Machine-learning estimates, not calculations

ceria (CeO2) (space group #225), O-Li pair (O_Ce–Li_Ce) by ML-estimated HSE (remark: shallow levels aren't counted) -> ε(+1/0) − E_v 1.27 eV
quartz-type GeO2, vacancy-S pair (V_O–S_O) by ML-HSE -> E_bind (positive = bound) for neutral defects 0.4 eV
ZnO, H interstitial migration, -1 charge state by ML-predicted r²SCAN -> migration barrier 1.03 eV
Si, Si-vacancy-assisted migration of Si-site Br, neutral by ML-predicted r²SCAN -> migration barrier 1.79 eV